Estimates, from a fitted model

Columns: ML-estimated thermal conductivity [W/(m K)]; ML-estimated formation enthalpy [eV/atom]; ML-estimated volume per atom V₀ [Å³]
ScCuSb: 15.0 -0.69 19.2
Ba5In2Sb6: 0.84 -1.0 37
NaIn2IBr6: 0.491 -1.1 35
Sr3AsCl3: 2.13 -2.3 31
Zn3Sn2S6: 1.51 -0.71 22
TiNb3Se6: 2.11 -1.1 19.9
CuSbOCl2: 0.86 -1.0 19.8
La0.8Y0.2CoO2.985: 3.55 -2.6 11.1